Neural-network predictions for real and hypothetical materials (not calculations)

Within ML-r2SCAN+U, Ba5Th3Os2O15 in R-3m is found to have an E_f of -3.0 eV per atom.
Within ML-r²SCAN, HfTaAs in Pnma is found to have a ħω_p of 3.3 eV.
Within ML-HSE06+SOC, the junction between InAs and In0.1875Ga0.8125As0.375Sb0.625, (001) orientation, at the in-plane lattice constant of GaSb (remark: this method failed a lab check) is found to have an Ev(InAs) - Ev(In0.1875Ga0.8125As0.375Sb0.625) of -0.5 eV.
Paired Gd-on-Tl and Tl-on-Gd antisites in TlGdS2 in R-3m (charge: 0) was studied in ML-r2SCAN+rVV10, where its swap energy ΔE_swap for two nearby atoms equals 2.0 eV.
Within ML-r2SCAN+rVV10, Imma Ca3GeO(121) deposited on Im-3 CoSb3(110) (remark: this method failed a lab check) is found to have an ideal work of separation (W_sep) of 1.8 J/m2.
Within ML-r²SCAN, Zr as a dilute alloying solute in face-centered cubic Mo is found to have a heat of solution with respect to the pure elemental solute of -0.1 eV.
Within ML-HSE06+D3, InNHCl in P212121 is found to have an estimated band-gap energy of 3.2 eV.
Within ML-r²SCAN, (Tm,Po)Ox-inserted amorphous SiO2/HfO2 (inserted cations: 50% Tm, 50% Po) (remark: a learned potential made the glass; this method failed a lab check; the HfO2 is largely crystalline) is found to have a shift in threshold voltage of -0.71 V.